formula  space group  case  method  remark  result
La2I3Br3  P2/c  -  ML-G0W0 with spin-orbit coupling  -  estimated electronic band gap 4.65 eV
In₆Y₅  Immm  -  ML-DFT-PBEsol  -  intrinsic resistivity at 300 K 58 μΩ cm
K4Be4S7  F222  temperature: 300  ML-r2SCAN+rVV10  -  isotopically pure average lattice thermal conductivity at 300 K (r2SCAN, BTE) 1.03 W/(m·K)
Ca2RuOsO6  P21/m  -  ML-r2SCAN+rVV10, quasi-harmonic to first order  -  direction-averaged linear expansion coefficient α_L(300 K) computed with the r2SCAN functional 6.7 ×10⁻⁶ K⁻¹
Ga₀.₇₅Al₀.₂₅As/Zn₀.₈₁₂₅Mg₀.₁₈₇₅S₀.₆₈₇₅Te₀.₃₁₂₅ heterojunction, strained to InP (110)  -  -  ML-HSE06 with spin–orbit coupling  this method failed a lab check  conduction band discontinuity ΔE_c (positive if higher in Zn₀.₈₁₂₅Mg₀.₁₈₇₅S₀.₆₈₇₅Te₀.₃₁₂₅) 0.22 eV
V₂C deposited on Cd₂SeTe(110)  -  -  ML-r2SCAN with HSE06 band edges  this method failed a lab check  φ_Bn -0.33 eV
Cr  Im-3m  dilute Si solute  ML-DFT-r2SCAN  -  E_sol relative to the pure solute element -0.51 eV
ScPd₂Ga deposited on AlGaN₂(0001)  -  -  ML-r2SCAN with HSE06 band edges  this method failed a lab check  φ_Bn 1.84 eV